Estimated by a model fitted to DFT

With estimated r2SCAN+rVV10, we obtain for a Zr3Te(110)/Ba2CaWO6(112) junction (remark: this method failed a lab check: work of separation) a work per unit area to separate the interface into two free surfaces of 2.47 J/m2.
Calculations on a Bi2Te3(0001)/Ba3As2O8(0001) junction with estimated r2SCAN+rVV10 yield a work per unit area to separate the interface into two free surfaces of 0.24 J/m2.
With estimated r2SCAN+rVV10, we obtain for a Ge2Sb2Te5(0001)/InN(0001)B junction a work per unit area to separate the interface into two free surfaces of 0.62 J/m2.
Calculations on a NbAs(101)/cubic TaN(100) junction with estimated r2SCAN+rVV10 yield a work per unit area to separate the interface into two free surfaces of 2.34 J/m2.
Calculations on a Ti8C5(01-12)/AlP(100) junction with estimated r2SCAN+rVV10 (remark: this method failed a lab check: work of separation) yield a work per unit area to separate the interface into two free surfaces of 2.46 J/m2.
Calculations on a SmRh(100)/ZnTe(110) junction with estimated r2SCAN+rVV10 (remark: this method failed a lab check: work of separation) yield a work per unit area to separate the interface into two free surfaces of 1.93 J/m2.
With estimated r2SCAN+rVV10, we obtain for a LaGa2(0001)/GaP(110) junction (remark: this method failed a lab check: work of separation) a work per unit area to separate the interface into two free surfaces of 1.93 J/m2.
Calculations on F-43m InAs(110) on Fm-3m SnF3(111) with estimated r2SCAN+rVV10 yield a work per unit area to separate the interface into two free surfaces of 0.31 J/m2.
With estimated r2SCAN+rVV10, we obtain for a Ca(110)/LiC(011) junction (remark: this method failed a lab check: work of separation) a work per unit area to separate the interface into two free surfaces of 0.85 J/m2.
With estimated r2SCAN+rVV10, we obtain for a ZnAl2O4(111)/WSe2(0001) junction a work per unit area to separate the interface into two free surfaces of 0.85 J/m2.
Calculations on a VB(010)/AgBr(100) junction with estimated r2SCAN+rVV10 (remark: this method failed a lab check: work of separation) yield a work per unit area to separate the interface into two free surfaces of 1.64 J/m2.
With estimated r2SCAN+rVV10, we obtain for a NaHF2(01-12)/BiNbO4(010) junction a work per unit area to separate the interface into two free surfaces of 0.38 J/m2.
With estimated r2SCAN+rVV10, we obtain for a NaF(100)/SrO2(001) junction a work per unit area to separate the interface into two free surfaces of 0.35 J/m2.
With estimated r2SCAN+rVV10, we obtain for Pnma Co2Si(100) on P-43m Cu3NbS4(110) (remark: this method failed a lab check: work of separation) a work per unit area to separate the interface into two free surfaces of 1.71 J/m2.
Calculations on a Ge(100)/InP(110) junction with estimated r2SCAN+rVV10 yield a work per unit area to separate the interface into two free surfaces of 1.28 J/m2.
Calculations on a CaAg(111)/RuAl(100) junction with estimated r2SCAN+rVV10 yield a work per unit area to separate the interface into two free surfaces of 3.22 J/m2.
Calculations on a MoP(10-11)/Tl(0001) junction with estimated r2SCAN+rVV10 yield a work per unit area to separate the interface into two free surfaces of 1.88 J/m2.
With estimated r2SCAN+rVV10, we obtain for a Ni2Ge(100)/Cr(110) junction a work per unit area to separate the interface into two free surfaces of 3.8 J/m2.
With estimated r2SCAN+rVV10, we obtain for a ZrW2(110)/Ba3SnO(100) junction a work per unit area to separate the interface into two free surfaces of 2.22 J/m2.
With estimated r2SCAN+rVV10, we obtain for a ScAl3(110)/CuInS2(101) junction (remark: this method failed a lab check: work of separation) a work per unit area to separate the interface into two free surfaces of 1.7 J/m2.
With estimated r2SCAN+rVV10, we obtain for Fm-3m DyH2(111) on C2/m NbTe2(20-1) a work per unit area to separate the interface into two free surfaces of 1.41 J/m2.
Calculations on a ScSb(100)/SrMg2Bi2(0001) junction with estimated r2SCAN+rVV10 (remark: this method failed a lab check: work of separation) yield a work per unit area to separate the interface into two free surfaces of 0.85 J/m2.
Calculations on P63/mmc BN(0001) on Fm-3m LiI(100) with estimated r2SCAN+rVV10 yield a work per unit area to separate the interface into two free surfaces of 0.24 J/m2.
With estimated r2SCAN+rVV10, we obtain for a SmRh(100)/Ni(111) junction a work per unit area to separate the interface into two free surfaces of 3.9 J/m2.